Zr2Al2InBi (I-42d) was studied in ML-DFT (r2SCAN), where its predicted E_gap equals 0.00 eV.
Within ML-r²SCAN+U, Mg2TaBO6 (Pnma) is found to have an E_f of -3.06 eV atom⁻¹.
F_O in ordered inverse spinel Zn2TiO4 (in the growth environment that most promotes this defect) was studied in ML-r²SCAN with HSE06 band edges (remark: further charges may be stable), where its defect formation energy with EF halfway between the VBM and CBM equals -0.82 eV.
Within ML-DFT (r2SCAN), neutral V_S in Ga3S4 (Fd-3m) (in the sulfur-rich limit) is found to have a defect formation energy of 1.08 eV.